Rough figures, taken from calculations and perturbed at random

* rhombohedral lanthanum aluminate, nearest-neighbor Mg(Al)–N(O) pair: approximate HSE06 hybrid DFT transition level below conduction band (+4/+3) 5.6 eV
* 4H-silicon carbide, nearest-neighbor Cl(C)–O(i) pair: approximate HSE06 hybrid DFT binding energy (positive if they attract) (Cl_C(0) + O_i(0) → Cl_C–O_i(0)) 2.78 eV